Neural-network predictions for possibly hypothetical materials:

* a-As13Se51Si27Te9: ML-r2SCAN (remark: a learned potential made the glass) static dielectric constant 7.31
* amorphous Y62Si38 oxynitride with 50% N: ML-r2SCAN (remark: a learned potential made the glass) static dielectric constant 16.6
* amorphous W-Si-O (cation ratio W:Si = 92:8): ML-r2SCAN (remark: a learned potential made the glass) static dielectric constant 11.1
* a-SiMgOxNy (Si:Mg = 94:6, O:N = 37:63): ML-r2SCAN (remark: a learned potential made the glass) static dielectric constant 7.29
* a-GaBOxNy (Ga:B = 93:7, O:N = 60:40): ML-r2SCAN (remark: a learned potential made the glass) static dielectric constant 12.0
* amorphous Hf86Ge14 oxynitride with 55% N: ML-r2SCAN (remark: a learned potential made the glass) static dielectric constant 23.5
* amorphous Sn43Zn28Ta25In4 oxide: ML-r2SCAN (remark: a learned potential made the glass) static dielectric constant 16.0
* amorphous Co62Lu38 oxynitride with 40% N: ML-r2SCAN (remark: a learned potential made the glass) static dielectric constant 17.4
* a-TiBOxNy (Ti:B = 86:14, O:N = 50:50): ML-r2SCAN (remark: a learned potential made the glass) static dielectric constant 31.4
* amorphous Si60Na40 oxide: ML-r2SCAN (remark: a learned potential made the glass) static dielectric constant 5.60
* a-B–N–H (66 at.% B, 12 at.% N and 22 at.% H, 1.936 g/cm3): ML-r2SCAN (remark: a learned potential made the glass) static dielectric constant 8.9
* a-S21Sb17Se44Ta18: ML-r2SCAN (remark: a learned potential made the glass) static dielectric constant 19.7
* a-BiNaOxNy (Bi:Na = 82:18, O:N = 38:62): ML-r2SCAN (remark: a learned potential made the glass) static dielectric constant 24.6
* a-Si0.52Sr0.34La0.14O1.59: ML-r2SCAN (remark: a learned potential made the glass) static dielectric constant 10.2
* a-Ge22P3Se75: ML-r2SCAN (remark: a learned potential made the glass) static dielectric constant 7.9
* amorphous Ge42As9Se49: ML-r2SCAN (remark: a learned potential made the glass) static dielectric constant 16.5
* a-La0.43Ti0.32Y0.25O1.66: ML-r2SCAN (remark: a learned potential made the glass) static dielectric constant 22.8
* a-Al0.49Pb0.3Hf0.12Bi0.09O1.41: ML-r2SCAN (remark: a learned potential made the glass) static dielectric constant 15.0
* a-Si0.77Zn0.19Ti0.04O1.81: ML-r2SCAN (remark: a learned potential made the glass) static dielectric constant 5.03
* a-Ta0.41Al0.35Zr0.24O2.03: ML-r2SCAN (remark: a learned potential made the glass) static dielectric constant 15.7
* amorphous Si56Zr27Al17 oxynitride with 48% N: ML-r2SCAN (remark: a learned potential made the glass) static dielectric constant 11.8
* amorphous W56Ca44 oxide: ML-r2SCAN (remark: a learned potential made the glass) static dielectric constant 10.8
* amorphous Y76Co24 oxide: ML-r2SCAN (remark: a learned potential made the glass) static dielectric constant 18.3
* amorphous Si54Al31B15 oxynitride with 5% N: ML-r2SCAN (remark: a learned potential made the glass) static dielectric constant 4.85